Estimated by a model fitted to DFT

monoclinic HfO2, Mg substituting for Hf next to a Se atom occupying an O site by ML-predicted HSE06 (remark: shallow levels aren't counted) => +6/+4 ionization level above the VBM 0.49 eV
monoclinic ZrO2 [P21/c], Cu replacing a Zr atom paired with substitutional Ge on the Zr sublattice by surrogate HSE06 (remark: shallow levels aren't counted) => transition level above valence band (-3/-5) 4.22 eV
diamond cubic Si [Fd-3m], complex of an extra, interstitial Fe atom and an extra, interstitial Si atom by ML-estimated HSE06 (remark: shallow levels aren't counted) => 0/-1 ionization level above the VBM 1.1 eV
α-quartz SiO2, substitutional S on the O site immediately neighbouring Ca substituting for Si by ML-HSE06 (remark: shallow levels aren't counted) => +1/0 charge-state transition energy above the VBM 2.67 eV
tetragonal SrTiO3 [I4/mcm], Mn_Ti-V_Sr pair by surrogate HSE06 (remark: shallow levels aren't counted) => -1/-2 level relative to the VBM 0.92 eV
zinc-blende SiGe, O_Ge-O_i complex, an ordered alloy by ML-HSE06 (remark: shallow levels aren't counted) => +1/0 ionization level above the VBM 0.29 eV
periclase (MgO), extra Cl atom between lattice sites immediately neighbouring a single La atom replacing Mg by ML-estimated HSE06 (remark: shallow levels aren't counted) => position of the +2/+1 level above the VBM 2.67 eV
β-Ga2O3, molybdenum replacing a gallium atom paired with a zirconium atom occupying a gallium site by ML-estimated HSE06 (remark: shallow levels aren't counted) => (+2/+1) level measured from the valence band maximum 2.76 eV
hexagonal La2O3, Sc on the La sublattice and Si substituting for La on neighbouring sites by estimated HSE06 (remark: shallow levels aren't counted) => +1/-1 level, VBM-referenced 4.71 eV
cubic In2O3, complex of Mo replacing an In atom and a Li_i interstitial by ML-HSE06 (remark: shallow levels aren't counted) => position of the +4/+3 level above the VBM 1.29 eV
zinc-blende ZnS [F-43m], one C atom in an interstitial position as a nearest neighbour of B on the Zn sublattice by ML-HSE06 (remark: shallow levels aren't counted) => transition level above valence band (+1/0) 1.88 eV
alpha-Al₂O₃, vanadium in an interstitial position adjacent to Al-site C by ML-estimated HSE06 (remark: shallow levels aren't counted) => transition level above valence band (-2/-3) 6.96 eV
bixbyite Y2O3, S occupying one O site as a nearest neighbour of the S-on-O substitution by ML-estimated HSE06 (remark: shallow levels aren't counted) => transition level above valence band (+2/0) 2.34 eV
3C-SiC, Cd_Si-Fe_i pair by surrogate HSE06 (remark: shallow levels aren't counted) => transition level above valence band (+2/+1) 0.24 eV
HfZrO4 [Pc], vacant Hf site beside a Ge_Zr substitution, an ordered alloy by ML-predicted HSE06 (remark: shallow levels aren't counted) => transition level above valence band (0/-1) 1.58 eV
rutile germanium dioxide, defect pair of an interstitial vanadium atom and substitutional Te on the O site by ML-predicted HSE06 (remark: shallow levels aren't counted) => triple donor level (+3/+2) above E_v 1.98 eV
wurtzite ZnO, Ga on the Zn sublattice in the first coordination shell of Nb on the Zn sublattice by surrogate HSE06 (remark: shallow levels aren't counted) => ε(+3/+2) − E_V 1.6 eV
bulk 2H-WS2, nearest-neighbor pair of interstitial manganese and a silicon atom occupying a tungsten site by ML-estimated HSE06 (remark: shallow levels aren't counted) => transition level for +1/0 relative to the VBM 0.07 eV
diamond, Fe interstitial in the first coordination shell of Sn on the C sublattice by surrogate HSE06 (remark: shallow levels aren't counted) => 0/-1 ionization level above the VBM 4.18 eV
crystalline InGaZnO4, with Ga and Zn ordered in rows, gallium vacancy beside scandium in place of one gallium atom by surrogate HSE06 (remark: shallow levels aren't counted) => transition level above valence band (0/-3) 1.66 eV
wurtzite AlN, single Fe atom replacing Al next to As at a site normally held by N by ML-estimated HSE06 (remark: shallow levels aren't counted) => +4/+3 level relative to the VBM 0.09 eV
zircon, ZrSiO4, Ca occupying one Zr site and Cu substituting for Zr on neighbouring sites by surrogate HSE06 (remark: shallow levels aren't counted) => transition level for -3/-4 relative to the VBM 2.74 eV
hexagonal BN, one F atom in an interstitial position and Na at an interstitial site on neighbouring sites by surrogate HSE06 (remark: shallow levels aren't counted) => +1/0 ionization level above the VBM 0.1 eV
cuprite Cu2O, F substituting for O next to a vacant Cu site by ML-predicted HSE06 (remark: shallow levels aren't counted) => transition level above valence band (0/-1) 1.67 eV
2H-MoS2 [P63/mmc], Cl on S's site next to Zn on Mo's site by estimated HSE06 (remark: shallow levels aren't counted) => transition level for 0/-1 relative to the VBM 0.25 eV